Estimates, from a fitted model

For each compound: ML-estimated volume per atom [Å^3]; ML-estimated enthalpy of formation [eV/atom]
PrTh₃Mg₃Sb₇, 28.4 -0.92